# Values estimated by a neural network for real and hypothetical materials

compound & symmetry & case & theory & remark & ionization energy [eV] \\
\hline
Li$_{2}$InHgTeS$_{6}$ & P$\bar{1}$ & (01$\bar{1}$)-oriented surface & ML-DFT-r2SCAN & - & 5.57 \\
Ba$_{2}$Al$_{2}$Te$_{5}$ & P1 & ($\bar{3}$14)-oriented surface & ML-DFT-r2SCAN & - & 4.98 \\
Rb$_{2}$ZnOH$_{6}$ & R$\bar{3}$m & (0001)-oriented surface & ML-DFT-r2SCAN & - & 4.42 \\
PbV$_{2}$O$_{6}$ & P$\bar{1}$ & (110)-oriented surface & ML-r2SCAN+U & - & 7.12 \\
Cs3TaTe4 & I-43m & (110) surface & ML-r2SCAN+rVV10 & - & 4.09 \\
La$_{2}$Mo$_{3}$O$_{12}$ & C2/c & (010)-oriented surface & ML-DFT-r2SCAN & - & 7.79 \\
K2Li3Al3In2As10 & P-421m & (101) surface & ML-r2SCAN+rVV10 & - & 4.00 \\
orthorhombic HoAlO$_{3}$ & - & (112)-oriented surface & ML-DFT-r2SCAN & 4f levels left out & 6.70 \\